Surrogate-model predictions

Calculations on fcc Ni(100)/fluorite-type NiSi$_{2}$(110) with estimated r2SCAN+rVV10 yield an interfacial work of separation of 4.31 J m⁻². With estimated r2SCAN+rVV10, we obtain for P4/mmm FeNi(100) on Pnnm CaBr2(100) (remark: this method failed a lab check: work of separation) an interfacial work of separation of 0.59 J m⁻². With estimated r2SCAN+rVV10, we obtain for tetragonal Hf$_{3}$Ge$_{2}$(111)/orthorhombic GeSe(100) (remark: this method failed a lab check: work of separation) an interfacial work of separation of 1.97 J m⁻². With estimated r2SCAN+rVV10, we obtain for rock-salt NdTe(100)/rhombohedral NaYS$_{2}$(10-14) (remark: this method failed a lab check: work of separation) an interfacial work of separation of 0.49 J m⁻². Calculations on fcc Pb(100)/tetragonal LaOF(100) with estimated r2SCAN+rVV10 (remark: this method failed a lab check: work of separation) yield an interfacial work of separation of 0.51 J m⁻². Calculations on tetragonal TiAlN$_{2}$(001) [rock salt (100)]/Heusler Co$_{2}$FeSi(110) with estimated r2SCAN+rVV10 yield an interfacial work of separation of 3.34 J m⁻². Calculations on hexagonal WN(0001)/cubic LaB$_{6}$(111) with estimated r2SCAN+rVV10 yield an interfacial work of separation of 5.07 J m⁻². Calculations on P213 CoSi(110) on R-3m RbHoSe2(10-14) with estimated r2SCAN+rVV10 (remark: this method failed a lab check: work of separation) yield an interfacial work of separation of 0.81 J m⁻². With estimated r2SCAN+rVV10, we obtain for CaCu5-type ThIr$_{5}$(11-21)/trigonal BeF$_{2}$(10-10) (remark: this method failed a lab check: work of separation) an interfacial work of separation of 1.09 J m⁻². Calculations on cubic Pd$_{13}$Te$_{3}$(100)/cubic KCl(100) with estimated r2SCAN+rVV10 (remark: this method failed a lab check: work of separation) yield an interfacial work of separation of 0.49 J m⁻². With estimated r2SCAN+rVV10, we obtain for orthorhombic Ag$_{3}$Sn(001)/tetragonal WSi$_{2}$(001) an interfacial work of separation of 1.83 J m⁻². Calculations on hexagonal Hf(0001)/tetragonal NbAs(101) with estimated r2SCAN+rVV10 yield an interfacial work of separation of 3.77 J m⁻². Calculations on Fm-3m PtSn2(111) on P63/mcm Zr5Al3C(10-11) with estimated r2SCAN+rVV10 yield an interfacial work of separation of 2.45 J m⁻². With estimated r2SCAN+rVV10, we obtain for cubic NbRuSb(100) grown on rhombohedral RbLaS2(10-14) an interfacial work of separation of 1.3 J m⁻². Calculations on cubic TaN(100)/cubic V$_{3}$Si(100) with estimated r2SCAN+rVV10 yield an interfacial work of separation of 3.25 J m⁻². With estimated r2SCAN+rVV10, we obtain for C40 TaGe$_{2}$(0001)/tetragonal Mo$_{5}$Ge$_{3}$(110) an interfacial work of separation of 3.64 J m⁻². With estimated r2SCAN+rVV10, we obtain for cubic Ca(111)/hexagonal ScB$_{2}$(11-20) an interfacial work of separation of 2.12 J m⁻². With estimated r2SCAN+rVV10, we obtain for P63/mmc AlTi4N3(0001) on Pnnm FeAs2(001) (remark: this method failed a lab check: work of separation) an interfacial work of separation of 4.53 J m⁻². Calculations on tetragonal MgF$_{2}$(100)/cubic HfPdSn(110) with estimated r2SCAN+rVV10 yield an interfacial work of separation of 0.81 J m⁻². Calculations on P6/mmm ThNi2(10-10) on P63/mmc PtSn(10-10) with estimated r2SCAN+rVV10 yield an interfacial work of separation of 3.01 J m⁻². Calculations on orthorhombic SrRuO$_{3}$(010)/C15 YRh$_{2}$(100) with estimated r2SCAN+rVV10 yield an interfacial work of separation of 3.53 J m⁻². Calculations on tetragonal Ta$_{2}$Ni(110)/orthorhombic Ag$_{3}$Sn(001) with estimated r2SCAN+rVV10 yield an interfacial work of separation of 3.28 J m⁻². With estimated r2SCAN+rVV10, we obtain for orthorhombic PbBr$_{2}$(101)/orthorhombic P(010) an interfacial work of separation of 0.23 J m⁻². With estimated r2SCAN+rVV10, we obtain for tetragonal CuAl$_{2}$(211)/fcc Pt(111) an interfacial work of separation of 4.58 J m⁻².